ML-r²SCAN+SOC predicts that RaLaCuTeS2 [Cmcm] has a valence-band spin-splitting energy of 0.00 meV. ML-r²SCAN+SOC predicts that C12H16INO2Si [P2_1] has a valence-band spin-splitting energy of 5.91 meV. ML-r²SCAN+SOC gives TlPaCl6 [R-3] a valence-band spin-splitting energy of 0.00 meV. ML-r²SCAN+SOC predicts that RbCsAg2Br4 [I222] has a valence-band spin-splitting energy of 0.00 meV. ML-r²SCAN+SOC predicts that Sn3W(PO4)6 [R3] has a valence-band spin-splitting energy of 1.73 meV. ML-r²SCAN+SOC gives Cs2KH3 [Cmcm] a valence-band spin-splitting energy of 0.00 meV. ML-r²SCAN+SOC gives Ba14Ti9Mn7In2O42 [P4/mmm] a valence-band spin-splitting energy of 0.00 meV. ML-r²SCAN+SOC predicts that ZnAl3O4(OH)3 [P2_1/c] has a valence-band spin-splitting energy of 0.00 meV. ML-r²SCAN+SOC gives Rb5Na5Ag2As4 [Cc] a valence-band spin-splitting energy of 0.17 meV. ML-r²SCAN+SOC gives Li5U5Br3Cl2O15 [P21/m] a valence-band spin-splitting energy of 0.00 meV. ML-r²SCAN+SOC predicts that Cs5ReO6 [C2/m] has a valence-band spin-splitting energy of 0.00 meV. ML-r²SCAN+SOC predicts that YTeCl [Pmmn] has a valence-band spin-splitting energy of 0.00 meV. ML-r²SCAN+SOC gives Sr2InS3ClO6 [Cc] a valence-band spin-splitting energy of 0.17 meV. ML-r²SCAN+SOC predicts that TaSeSCl2 [P-1] has a valence-band spin-splitting energy of 0.00 meV. ML-r²SCAN+SOC gives Ce2Sb2PdSe2O6 [P-1] a valence-band spin-splitting energy of 0.00 meV. ML-r²SCAN+SOC predicts that Ba3Te2S [Pmmn] has a valence-band spin-splitting energy of 0.00 meV. ML-r²SCAN+SOC gives Rb3SbTe4 [Cmc2_1] a valence-band spin-splitting energy of 5.17 meV. ML-r²SCAN+SOC predicts that K2NaCo(PO2)6 [Fm-3] has a valence-band spin-splitting energy of 0.00 meV. ML-r²SCAN+SOC gives C13H24ClNO [P-1] a valence-band spin-splitting energy of 0.00 meV. ML-r²SCAN+SOC predicts that Ga6GeTeS6 [P-1] has a valence-band spin-splitting energy of 0.00 meV. ML-r²SCAN+SOC gives Ra3Mg2B3As3S14 [Imm2] a valence-band spin-splitting energy of 0.50 meV. ML-r²SCAN+SOC gives Pb2CdI6 [P-31m] a valence-band spin-splitting energy of 0.00 meV. ML-r²SCAN+SOC predicts that KAuTe [Pmma] has a valence-band spin-splitting energy of 0.00 meV. ML-r²SCAN+SOC predicts that BaSbO3 [C2/m] has a valence-band spin-splitting energy of 0.00 meV.